Machine-learning estimates, not calculations

Crystal  Theory  Remark  Interfacial work of separation [J/m^2]
HfTe₅(010)/Fe₃Si(111) interface  ML-predicted r2SCAN+rVV10  -  1.86
CoPt(001)/La₂Sn₂O₇(100) interface  ML-predicted r2SCAN+rVV10  this method failed a lab check: work of separation  1.84
TaB(001)/Y₃Ge₅(010) interface  ML-predicted r2SCAN+rVV10  -  2.69
ZrB₂(10-11)/Bi₂Al₄O₉(010) interface  ML-predicted r2SCAN+rVV10  this method failed a lab check: work of separation  0.78
FeNi₃(111)/TiGe₂(001) interface  ML-predicted r2SCAN+rVV10  -  3.86
Ti₈C₅(01-15)/Rb₂PtS₂(011) interface  ML-predicted r2SCAN+rVV10  this method failed a lab check: work of separation  1.14
La(111) on Zr-terminated orthorhombic perovskite-type SrZrO₃(101)  ML-predicted r2SCAN+rVV10  this method failed a lab check: a work of adhesion's change between two substrates  1.71
LaMg(110)/Pt₂Si(101) interface  ML-predicted r2SCAN+rVV10  -  3.06
P-6m2 LiPd(0001) on R-3m MgB9N(0001)  ML-predicted r2SCAN+rVV10  this method failed a lab check: work of separation  3.02
Co(0001) on C40-type VSi₂(0001)  ML-predicted r2SCAN+rVV10  this method has passed no lab check, and failed one on pairs that react  4.43
WC(10-11)/Bi₂O₂Se(101) interface  ML-predicted r2SCAN+rVV10  this method failed a lab check: work of separation  2.1
P6422 TaSi2(10-10) on P63/mmc PdTe(10-10)  ML-predicted r2SCAN+rVV10  -  2.1
P6/mmm SrPd5(11-21) on P2/c ScNbO4(010)  ML-predicted r2SCAN+rVV10  this method failed a lab check: work of separation  1.2
SmRh(111)/PdAs₂(111) interface  ML-predicted r2SCAN+rVV10  -  3.3
Pnma Ir2Si(100) on P63/mmc MoSe2(0001)  ML-predicted r2SCAN+rVV10  this method failed a lab check: work of separation  1.38
Ni₃P(110)/TaC(100) interface  ML-predicted r2SCAN+rVV10  -  2.38
Sc₃InN(110)/In₄Te₃(010) interface  ML-predicted r2SCAN+rVV10  this method failed a lab check: work of separation  1.32
TiGa₃(001)/BaSe(100) interface  ML-predicted r2SCAN+rVV10  this method failed a lab check: work of separation  0.75
NbTe₂(20-1)/Al₂TiO₅(010) interface  ML-predicted r2SCAN+rVV10  this method failed a lab check: work of separation  0.37
HfN(100)/YSi(010) interface  ML-predicted r2SCAN+rVV10  -  1.34
TaN(11-20) [P-62m]/FeAl₃Si₂(100) interface  ML-predicted r2SCAN+rVV10  -  2.17
V(110)/Sr₂NBr(10-14) interface  ML-predicted r2SCAN+rVV10  this method failed a lab check: work of separation  1.46
Ta₃B₂(100)/SrCaGe(101) interface  ML-predicted r2SCAN+rVV10  this method failed a lab check: work of separation  2.36
P4/mmm CuAu(001) on I4/mmm MoSi2(001)  ML-predicted r2SCAN+rVV10  -  3.63